Estimated by a model fitted to DFT

Calculations on diffusing Ni interstitials in the +1 charge state in HfSiO4 (zircon-type) with ML-estimated r2SCAN yield a migration barrier of 0.42 eV.